Ca$_{2}$Al$_{3}$Pd$_{8}$Ru$_{3}$ in I4/mmm by ML-r²SCAN => Im(ε) at 633 nm 22.9
Ba2SrNi3Sn3 in P4/nmm by ML-r²SCAN => Im(ε) at 633 nm 11.1
Zr$_{2}$PtGa in Amm2 by ML-r²SCAN => Im(ε) at 633 nm 19.6
Ca2PtAl3Cr4 in P-4m2 by ML-r²SCAN => Im(ε) at 633 nm 17.9
Mg$_{7}$Cd$_{3}$CuRh$_{3}$Au$_{8}$ in R$\bar{3}$m by ML-r²SCAN => Im(ε) at 633 nm 15.4
Dy$_{5}$Sb$_{5}$Pd$_{2}$Pt$_{3}$ in P$\bar{3}$ by ML-r²SCAN => Im(ε) at 633 nm 17.4
Ca$_{2}$TiPd$_{3}$As$_{4}$ in P$\bar{4}$m2 by ML-r²SCAN => Im(ε) at 633 nm 13.6
CaAl$_{7}$Cu$_{3}$Re$_{2}$ in P3m1 by ML-r²SCAN => Im(ε) at 633 nm 17.3
W$_{2}$Ir$_{3}$C$_{5}$ in Imm2 by ML-r²SCAN => Im(ε) at 633 nm 17.7
ZrNi9Cu2 in P4/mmm by ML-r²SCAN => Im(ε) at 633 nm 24.1
Nb5RuCu2 in P-4m2 by ML-r²SCAN => Im(ε) at 633 nm 32.7
CuZnTe in Pmn2$_{1}$ by ML-r2SCAN+rVV10 => Im(ε) at 633 nm 9.9
LiSb$_{2}$TeO$_{8}$ in C2/m by ML-r²SCAN => Im(ε) at 633 nm 0.5
EuZn$_{2}$P$_{2}$ in P$\bar{3}$m1 by ML-r²SCAN => Im(ε) at 633 nm 2.9
Sc2HfPd in Pmn21 by ML-r²SCAN => Im(ε) at 633 nm 19.8
Pt$_{5}$SiB$_{2}$ in I4/mcm by ML-r²SCAN => Im(ε) at 633 nm 21.0
Hf$_{3}$V$_{8}$Sn in P3m1 by ML-r²SCAN => Im(ε) at 633 nm 26.9
Co$_{7}$SnN$_{2}$ in P4/mmm by ML-r²SCAN => Im(ε) at 633 nm 21.1
Ca$_{14}$AlSi$_{9}$Au$_{8}$ in Imm2 by ML-r²SCAN => Im(ε) at 633 nm 15.3
La2AgFe6Ge4 in R-3m by ML-r²SCAN => Im(ε) at 633 nm 17.2
WPtNi in P$\bar{4}$m2 by ML-r²SCAN => Im(ε) at 633 nm 29.1
SrNiAl in P4/nmm by ML-r²SCAN => Im(ε) at 633 nm 11.8
La$_{3}$GaGe in Pmmn by ML-r²SCAN => Im(ε) at 633 nm 20.5
Cu$_{4}$CoBr$_{6}$F in Cm by ML-r2SCAN+U => Im(ε) at 633 nm 1.1